Ca2Hf3O8 (C2/m)
functional: ML-PBE0
electronic permittivity: 3.37